ML-r2SCAN predicts that Ni4In3AuBa2 (No. 115) has a lowest plasmon frequency of 10.6 eV.
ML-r2SCAN predicts that ZrLa2Si2 (No. 127) has a T_vis of a 10 nm film of 26.2 %.
ML-r2SCAN gives Cu5Pd6Hf (No. 7) a bulk modulus divided by modulus of rigidity of 3.13.
ML-r2SCAN gives MgZn2Au3 (Cmmm) a crystallographic density Dx of 12.9 g cm⁻³.
ML-r2SCAN predicts that Ru2Ti (No. 139) has a real part of the dielectric function at 633 nm of 6.2.
ML-r2SCAN+rVV10 predicts that a-B–C (66 at.% B and 34 at.% C, mass density 2.289 g cm⁻³) (remark: a learned potential made the glass) has an avg. bond length of 1.685 angstrom.
ML-r2SCAN+rVV10 shifted to the HSE06 gap gives Ca4As2O (No. 107) a long-wavelength Δn of 0.066.
ML-r2SCAN with HSE06 band edges predicts that Ta(Hf) in ordered Hf0.5Zr0.5O2 (No. 2) (optimal growth conditions for forming the defect) (remark: further charges may be stable) has a charge-state -1 formation energy (EF at the VB maximum) of 5.98 eV.
ML-r2SCAN gives WCeO4 (No. 13) a maximum spin moment within an atomic sphere of 0.82 μ_B.
ML-r2SCAN+rVV10 gives GaY5Te4 (No. 87) an unscreened intraband plasma energy of 3.60 eV.
ML-r2SCAN gives NiCo2FeV2Mn2 (No. 8) a cohesive energy Ec of 4.45 eV atom⁻¹.
ML-r2SCAN predicts that Zn2Au2AgCa (No. 164) has a L* value of 88.1.
ML-r2SCAN gives C22H30Cl4S8Pd (No. 2) a r2SCAN gap without SOC of 1.07 eV.
ML-HSE06 + SOC gives the junction between MgS and AlGaAs (68.75% Al) on GaAs(110) a predicted energy gap of the second layer of 1.98 eV.
ML-r2SCAN gives Sr5PN5 (No. 13) a vibrational free energy at 200 K of 42.1 meV per atom.
ML-r2SCAN+U+rVV10 predicts that the zinc dioxide (001) surface (No. 12) has a predicted Eg,surf of 2.47 eV.